# ML estimates for real and hypothetical materials (not first-principles results)

[ML-DFT (r2SCAN)] AuCu/cadmium sulfide (000-1) Schottky junction: specific interface energy γi = 0.7 J/m²
[ML-DFT (r2SCAN)] BaGeNa (P4/m, No. 83), (110) surface: workfunction = 2.0 eV
[ML-DFT (r2SCAN)] Ge10Rh4Y5 (P4/mbm, No. 127): predicted band gap = 0.0 eV
[ML-DFT (r2SCAN)] Au2SbSn (P4/mmm, No. 123): predicted band gap = 0.0 eV